Estimates, from a fitted model

For each compound: ML-estimated incompressibility [GPa]; ML-estimated thermal conductivity [W/(m K)]
N0.7Y0.3: 135 10.3
Nd0.73Dy0.27Te2: 60 15.1
P1 Se4 Y1: 34.3 1.99
Br1 In3 O4: 102 4.89
Ag2Mg0.8Ba0.2ScF7: 68 1.02
Ba12 F29 O20 Ta9: 67 1.70
Nb0.95Mn0.05N0.964 (Fm-3m): 296 35.8
Ta0.39W0.61: 266 96
Co3Se2: 93 2.85
Ga1 Lu5 Se9: 64 1.30
As1 Bi1 O3: 47.0 1.26
Ag3 Nb1 Te2: 52 1.09
Te0.9Se0.1: 20.3 1.25
Br1 N1 O3: 11.8 1.57
Cd1 Cl1 I1: 20.1 0.87
Ga1 K1 Te2: 19.9 1.27